Within ML-r²SCAN on a learned potential's paths, S migration by the vacancy mechanism in C8H7N3O3S in P-1 (charge: 2, path: the easiest) is found to have a migration barrier of 1.04 eV.
K4Y3BiS4O20 in C2/c was studied in ML-HSE06, where its estimated band gap equals 5.76 eV.
trigonal CaCs$_{6}$O$_{8}$TeV$_{2}$ (11$\bar{2}$0) in P$\bar{3}$m1 was studied in ML-r2SCAN, where its ionization energy equals 2.66 eV.
Within ML-r2SCAN, dilute-limit Si incorporation in hcp osmium is found to have a heat of solution from its element of 0.66 eV.
Within ML-r²SCAN+rVV10, orthorhombic MgNb$_{2}$O$_{6}$ (100) on top of cubic NdPt$_{2}$ (111) (remark: this method failed a lab check) is found to have a work of separation of 3.11 J/m².
Within ML-r²SCAN with HSE06 band edges, the point defect As$_\text{Co}$ in orthorhombic BiCoMnO$_{5}$ in Pbam (growth conditions giving the lowest defect formation energy) (remark: further charges may be stable) is found to have a formation energy with Fermi level in mid gap of 0.43 eV.
Within ML-HSE06, rhombohedral calcium nitride bromide (10$\bar{1}$1) in R$\bar{3}$m (from the bulk band edges) is found to have an ionization energy of 4.86 eV.
Bi2MoO5 in Cmmm was studied in ML-r2SCAN, where its estimated band gap equals 0.00 eV.